Estimates, from a fitted model

# ML-estimated polycrystalline Young's modulus [GPa]; ML-estimated hardness [GPa]; ML-estimated shear modulus G [GPa]
Fm-3m AlCu2P 120 4.2 47.3